ML estimates for known or invented materials

GaNiFeIn [F-43m, cubic]
functional: ML-r2SCAN
interband imaginary permittivity ε″ at 3 eV: 11